Machine-learning estimates, not calculations

Within surrogate HSE06, fluorine substituting for arsenic paired with rhenium substituting for boron in cubic boron monoarsenide in No. 216 (remark: shallow levels aren't counted) is found to have a (2-/-) level relative to the valence band maximum of 1.73 eV.
Within estimated HSE06, lutetium substituting for hafnium paired with magnesium substituting for hafnium in m-hafnium dioxide (remark: shallow levels aren't counted) is found to have a (3-/-) level relative to the valence band maximum of 1.68 eV.
Within estimated HSE06, arsenic substituting for indium paired with zirconium substituting for indium in bixbyite indium sesquioxide (remark: shallow levels aren't counted) is found to have a (+/3+) level relative to the valence band maximum of 1.94 eV.
Oxygen substituting for phosphorus paired with an interstitial beryllium atom in gallium monophosphide was studied in surrogate HSE06 (remark: shallow levels aren't counted), where its (-/+) level relative to the valence band maximum equals 1.78 eV.